Approximate values from a learned model for known or invented materials (not first-principles results):

Cu2 Ge2 Zn1 [P$\bar{6}$m2] by ML-r²SCAN -> E$_{form}$ 0.12 eV atom⁻¹